Sr2Mg7Ag7Sn2As2 in P2_1/m
functional: ML-r2SCAN
elastic stiffness constant C66: 27 GPa

Sc2OsNiPt2Ga2 in P-4m2
functional: ML-r2SCAN
elastic stiffness constant C66: 36 GPa

LiInSnTe4 in I-4
functional: ML-r2SCAN+rVV10
elastic stiffness constant C66: 15 GPa

MgWNi14 in P4/mmm
functional: ML-r2SCAN
elastic stiffness constant C66: 96 GPa

CaLa4Pt4 in I4/m
functional: ML-r2SCAN
elastic stiffness constant C66: 22 GPa

TiCo12Ag3 in P4/mmm
functional: ML-r2SCAN
elastic stiffness constant C66: 96 GPa

Pb4Bi4PtS12 in P-42_1c
functional: ML-r2SCAN
elastic stiffness constant C66: 25 GPa

MnSc2O4 in P4_2/mbc
functional: ML-r2SCAN
elastic stiffness constant C66: 68 GPa

Sc2MgAl5 in Amm2
functional: ML-r2SCAN
elastic stiffness constant C66: 74 GPa

Tl2ZrUO6 in P2_1/c
functional: ML-r2SCAN+U
elastic stiffness constant C66: 46 GPa

LaNiN2 in Amm2
functional: ML-r2SCAN
elastic stiffness constant C66: 61 GPa

NiTeO4 in P21/c
functional: ML-r2SCAN+U
elastic stiffness constant C66: 153 GPa

KTe4O8 in I4/m
functional: ML-r2SCAN
elastic stiffness constant C66: 15 GPa

La3Ca4Ag in P4/mmm
functional: ML-r2SCAN
elastic stiffness constant C66: 15 GPa

CrSe(PSe4) in P2_1/c
functional: ML-r2SCAN+U+rVV10
elastic stiffness constant C66: 17 GPa

Ca5Y6Ga10Cu6Pd3 in P1
functional: ML-r2SCAN
elastic stiffness constant C66: 43 GPa